Estimates, from a fitted model

For each compound: ML-estimated heat of formation [eV/atom]; ML-estimated polycrystalline bulk modulus [GPa]; ML-estimated thermal conductivity k [W/(m K)]; ML-estimated Debye temperature Θ_D [kelvin]
CoH2SeO5 = -1.05 47.5 2.29 360
Cu2OF2 = -1.44 83 2.94 360
Ba5Sb3 = -1.16 29.5 0.85 160
Cs3KSn6ICl17 = -1.47 15.2 0.369 150
Si3Pb (Pm-3n) = 0.17 73 11.5 300
ReH4NbO4 (I41/a) = -1.37 61 2.72 360
Na3BH6 = -0.30 18.8 2.43 410
I3MgRb = -1.48 14.6 0.52 130
RhBi3 = -0.16 68 6.2 140
PdP4 = -0.32 100 11.6 420
HfIr (Cmcm) = -1.01 211 33.7 240
F4H3Li = -2.07 20.9 2.83 370
TmBrS = -2.29 26.6 2.80 190
TiRhNi2 = -0.48 208 30.5 440
PAu3 = 0.02 99 22.5 150
Ca2Pt7 = -0.61 171 27.0 250
Ce2SN4 = -1.40 121 6.8 390
Eu3Nb0.2Ta0.8O7 = -3.42 142 1.71 380
K3HoTcF10 = -3.27 41.7 1.35 300
SIr2 = -0.11 224 42.2 300
EuFeSe3 = -1.15 51 1.25 200
Ni3Al2O6 = -2.26 207 10.9 660
Li3Sn2 = -0.37 32.0 19.5 270
Zr3Ag2 = -0.11 106 23.7 270
CuPO5H3 = -1.55 42.8 2.91 430
HoGaO3 = -3.14 188 6.7 500
VPd = -0.20 191 36.2 400
SbO = -1.20 37.7 3.54 250
Ba9Er2O12 = -3.10 83 1.24 290
Li0.81In1.19 = -0.26 39.7 36.5 220
HfTl2Cl6 (Fm-3m) = -1.75 19.5 0.56 140